Surrogate-model predictions

* bixbyite indium(III) oxide, hafnium–barium defect pair (HfIn–BaIn): ML-estimated DFT-HSE06 (remark: shallow levels aren't counted) donor level (0/+) above E$_v$ 0.51 eV
* hexagonal La2O3 (P-3m1), Sn on La's site next to a vacancy of O: ML-predicted DFT-HSE06 (remark: shallow levels aren't counted) donor level (0/+) above E$_v$ 3.89 eV
* 3C-silicon carbide (F$\bar{4}$3m), iron–aluminum defect pair (Fe$_{i}$–Al$_{C}$): estimated DFT-HSE06 (remark: shallow levels aren't counted) triple donor level (2+/3+) above E$_v$ 0.3 eV
* wurtzite GaN (P63mc), interstitial H next to interstitial Ni: estimated DFT-HSE06 (remark: shallow levels aren't counted) transition level (-/+) above E$_v$ 2.82 eV
* diamond cubic Si (Fd-3m), Te on Si's site next to interstitial Mn: ML-DFT-HSE06 (remark: shallow levels aren't counted) donor level (0/+) above E$_v$ 1.13 eV
* monoclinic hafnia (P2$_1$/c), nitrogen–lanthanum defect pair (N$_{i}$–La$_{Hf}$): estimated DFT-HSE06 (remark: shallow levels aren't counted) triple donor level (2+/3+) above E$_v$ 0.31 eV
* ordered Hf$_{0.5}$Zr$_{0.5}$O$_2$ (Pc), magnesium–germanium defect pair (MgHf–GeZr), ordered alloy: ML-DFT-HSE06 (remark: shallow levels aren't counted) transition level (4-/2-) above E$_v$ 4.46 eV
* m-zirconium dioxide, tungsten–lanthanum defect pair (WZr–LaZr): surrogate DFT-HSE06 (remark: shallow levels aren't counted) double acceptor level (2-/-) above E$_v$ 4.96 eV
* alpha-aluminum oxide (R$\bar{3}$c), chlorine–boron defect pair (ClO–BAl): ML-estimated DFT-HSE06 (remark: shallow levels aren't counted) transition level (-/+) above E$_v$ 6.68 eV
* hexagonal boron nitride, chromium–indium defect pair (Cr$_{i}$–In$_{B}$): estimated DFT-HSE06 (remark: shallow levels aren't counted) donor level (0/+) above E$_v$ 2.93 eV
* beta-silicon nitride, lithium–aluminum defect pair (LiSi–AlSi): estimated DFT-HSE06 (remark: shallow levels aren't counted) donor level (0/+) above E$_v$ 0.17 eV
* HfSiO4 (I41/amd), Ge on Si's site next to Si on Hf's site: surrogate DFT-HSE06 (remark: shallow levels aren't counted) double donor level (+/2+) above E$_v$ 0.32 eV
* rhombohedral perovskite LAO, iron–chlorine defect pair (Fe$_{i}$–Cl$_{i}$): ML-estimated DFT-HSE06 (remark: shallow levels aren't counted) double donor level (+/2+) above E$_v$ 2.21 eV
* tetragonal STO (I4/mcm), calcium–aluminum defect pair (CaTi–AlSr): ML-predicted DFT-HSE06 (remark: shallow levels aren't counted) transition level (-/+) above E$_v$ 0.92 eV
* sinoite (disilicon dinitride oxide), vacancy–oxygen defect pair (VO–ON): surrogate DFT-HSE06 (remark: shallow levels aren't counted) double acceptor level (2-/-) above E$_v$ 6.06 eV
* ZnTe (F-43m), Mn on Zn's site next to Zr on Zn's site: ML-estimated DFT-HSE06 (remark: shallow levels aren't counted) donor level (0/+) above E$_v$ 1.55 eV
* cubic diamond (carbon), lithium–potassium defect pair (Li$_{i}$–K$_{i}$): surrogate DFT-HSE06 (remark: shallow levels aren't counted) donor level (0/+) above E$_v$ 3.44 eV
* low quartz (silicon dioxide), pair made of vanadium at an interstitial site and a substitutional nitrogen impurity at the oxygen site: ML-estimated DFT-HSE06 (remark: shallow levels aren't counted) acceptor level (-/0) above E$_v$ 7.03 eV
* periclase (magnesia), sulfur–lithium defect pair (SO–LiMg): surrogate DFT-HSE06 (remark: shallow levels aren't counted) transition level (3+/5+) above E$_v$ 0.25 eV
* 2H-aluminum nitride, nitrogen–calcium defect pair (N$_{i}$–Ca$_{Al}$): ML-DFT-HSE06 (remark: shallow levels aren't counted) acceptor level (-/0) above E$_v$ 2.76 eV
* cubic gallium antimonide, magnesium–silver defect pair (MgGa–AgGa): estimated DFT-HSE06 (remark: shallow levels aren't counted) acceptor level (-/0) above E$_v$ 0.07 eV
* anatase TiO2 (I41/amd), Ca on Ti's site next to N on O's site: ML-DFT-HSE06 (remark: shallow levels aren't counted) transition level (3+/5+) above E$_v$ 1.73 eV
* 2H-WSe2 (P63/mmc), Be on W's site next to interstitial W: ML-estimated DFT-HSE06 (remark: shallow levels aren't counted) acceptor level (-/0) above E$_v$ 0.63 eV
* InGaZnO$_4$ (IGZO) (P2/m), fluorine–beryllium defect pair (F$_{i}$–Be$_{Ga}$), ordered alloy: surrogate DFT-HSE06 (remark: shallow levels aren't counted) acceptor level (-/0) above E$_v$ 1.27 eV